Sr(001) on B-ended Ta2B(001) (CuAl2 structure) / ML-r2SCAN+rVV10 (remark: this method failed a lab check) / interface separation energy 1.9 J/m2
interface between TiN(001) and rock salt-structured HfC(001) / ML-r2SCAN+rVV10 (remark: this method failed a lab check) / interface separation energy 1.4 J/m2
interface between Ir(111) and Al-ended 211 MAX-structured Ta2AlC(0001) / ML-r2SCAN+rVV10 (remark: this method failed a lab check) / interface separation energy 5.1 J/m2
interface between Pb(001) and monoclinic tungsten trioxide-structured WO3(001) / ML-r2SCAN+rVV10 (remark: this method failed a lab check) / interface separation energy 0.6 J/m2
interface between Zr(0001) and antifluorite-structured Na2O(111) / ML-r2SCAN+rVV10 (remark: this method failed a lab check) / interface separation energy 0.6 J/m2
CuZn(110) on Si3N4(10−10) (β-silicon nitride structure) / ML-r2SCAN+rVV10 (remark: this method failed a lab check) / interface separation energy 1.9 J/m2
V(110) on Al-ended LiAlO2(101) (γ-LiAlO2 structure) / ML-r2SCAN+rVV10 (remark: this method failed a lab check) / interface separation energy 2.4 J/m2
interface between Cd(0001) and β-NaFeO2-structured MgSiN2(100) / ML-r2SCAN+rVV10 (remark: this method failed a lab check) / interface separation energy 1.1 J/m2
interface between CuZn(110) and Zr-ended orthorhombic perovskite-structured SrZrO3(010) / ML-r2SCAN+rVV10 (remark: this method failed a lab check) / interface separation energy 1.0 J/m2
interface between Al(001) and Zr-ended orthorhombic perovskite-structured CaZrO3(010) / ML-r2SCAN+rVV10 (remark: this method failed a lab check) / interface separation energy 1.3 J/m2
interface between La(111) and B-type pentoxide-structured Nb2O5(110) / ML-r2SCAN+rVV10 (remark: this method failed a lab check) / interface separation energy 2.8 J/m2
interface between Cu(001) and delafossite-structured PdCoO2(01−11) / ML-r2SCAN+rVV10 (remark: this method failed a lab check) / interface separation energy 2.3 J/m2
interface between NiAl(110) and rutile-structured OsO2(101) / ML-r2SCAN+rVV10 (remark: this method failed a lab check) / interface separation energy 2.6 J/m2
interface between Cr(110) and rock salt-structured TaC(110) / ML-r2SCAN+rVV10 (remark: this method failed a lab check) / interface separation energy 4.7 J/m2
interface between AgMg(110) and S-ended 211 MAX-structured Ti2SC(0001) / ML-r2SCAN+rVV10 (remark: this method failed a lab check) / interface separation energy 1.8 J/m2
interface between Rh(001) and O-ended delafossite-structured PtCoO2(0001) / ML-r2SCAN+rVV10 (remark: this method failed a lab check) / interface separation energy 3.4 J/m2